Surrogate-model predictions

- α-quartz GeO₂ in P3₁21, defect pair of Ti on the Ge site and F at an interstitial site: ML-estimated HSE06 binding energy (positive if they attract) (Fermi level at the conduction band's bottom) 0.44 eV
- polar orthorhombic HfO₂ in Pca2₁, defect pair of C on the Hf site and W on the Hf site: ML-HSE06 (remark: shallow levels aren't counted) transition level above valence band (+3/+2) 0.61 eV